A fitted model's guesses for known or invented materials.

We ran an ML model of the study of a defect (r²SCAN, against HSE06's band edges) on an interstitial H atom (H_i) in Sn3Ga4O12 in P-1, no. 2 (remark: further charges may be stable) and found that its defect formation energy (DFE) with E_F at the center of the band gap, under defect-favoring growth conditions is -0.69 eV. We ran an ML model of the study of a defect (r²SCAN+rVV10, against HSE06's band edges, with one trapped carrier's self-interaction removed) on an I substitutional on Te (ITe) in ordered Cd0.5Zn0.5Te in Pna2_1, no. 33 (remark: further charges may be stable) and found that its defect formation energy (DFE) with E_F at the center of the band gap, under defect-favoring growth conditions is 0.51 eV. We ran ML-r²SCAN with HSE06 band edges on a Sn substitutional on In (SnIn) in InF3 in R-3c, no. 167 (in the growth environment that most promotes this defect) (remark: further charges may be stable) and found that its E_form (E_F at midgap) is -1.70 eV. When a Be substitutional on Al (BeAl) in ordered In0.5Al0.5As in P-4m2, no. 115 is calculated with an ML model of the study of a defect (r²SCAN, against HSE06's band edges) (remark: further charges may be stable), the defect formation energy (DFE) with E_F at the center of the band gap, under defect-favoring growth conditions is 0.12 eV. When a P substitutional on S (PS) in LiSbS2 in C2/c, no. 15 (in the growth environment that most promotes this defect) is calculated with ML-r²SCAN with HSE06 band edges (remark: further charges may be stable), the E_form (E_F at midgap) is 0.91 eV. We ran ML-r²SCAN with HSE06 band edges on a Cr substitutional on Zr (CrZr) in Sn2PtPdZr2 in Pm, no. 6 (in the growth environment that most promotes this defect) (remark: further charges may be stable) and found that its E_form (E_F at midgap) is 1.49 eV. When Sb on Ga's site in Sr2InGaO5 in Imma (in the growth that favours it most) is calculated with ML-r²SCAN with HSE06 band edges (remark: further charges may be stable), the E_form (E_F at midgap) is 0.52 eV. When Rb vacancy in RbMnS2O8 in P21/c (in the growth that favours it most) is calculated with ML-r²SCAN with HSE06 band edges (remark: further charges may be stable), the E_form (E_F at midgap) is 0.97 eV.